Properties predicted by machine learning for possibly hypothetical materials.

Compound; Theory; Remark; Work of separation [J/m²]
Na2PtO2(011) (Immm)/CaSnO3(0001) (R-3) interface; ML-r2SCAN+rVV10; this method failed a lab check; 1.31
NbN(100) (Fm-3m)/BaS3(100) (P-421m) interface; ML-r2SCAN+rVV10; this method failed a lab check; 1.44
I4/mmm TiAl3(112) on R-3 CrI3(0001); ML-r2SCAN+rVV10; this method failed a lab check; 0.63
AlInN2(010) (Pmc21) [wurtzite (10-10)]/Zr3GeO8(103) (I-42m) interface, fit 2; ML-r2SCAN+rVV10; this method failed a lab check; 1.97
Be(10-10) (P63/mmc)/Bi2GeO5(110) (Cmc21) interface; ML-r2SCAN+rVV10; this method failed a lab check; 1.93
TiSi2(111) (Fddd)/PrPt2(111) (Fd-3m) interface; ML-r2SCAN+rVV10; this method failed a lab check; 3.15
As(0001) (R-3m)/YAlO3(110) (Pnma) interface; ML-r2SCAN+rVV10; this method failed a lab check; 0.42
Si3N4(10-10) (P63/m)/ScGa3(111) (Pm-3m) interface; ML-r2SCAN+rVV10; this method failed a lab check; 2.19
Fddd Ag2SO4(001) on P6222 NbSi2(10-10); ML-r2SCAN+rVV10; this method failed a lab check; 2.07
Sc2C(01-11) (P-3m1)/Ba2PCl(10-14) (R-3m) interface; ML-r2SCAN+rVV10; this method failed a lab check; 0.97
RuO2(100) (P42/mnm)/WC(11-20) (P-6m2) interface; ML-r2SCAN+rVV10; this method failed a lab check; 4.21
WC(10-11) (P-6m2)/GeTe(100) (Fm-3m) interface; ML-r2SCAN+rVV10; this method failed a lab check; 2.40